* CaPb3–In2AsP(110) interface: ML-r2SCAN energy per unit interface area -0.01 J/m²
* orthorhombic SiTe (space group Cmc21, No. 36), silicon-site vacancy (V_Si), in the growth that favours it most: ML-r²SCAN+rVV10 with HSE06 band edges (remark: further charges may be stable) defect formation energy at mid-gap 1.09 eV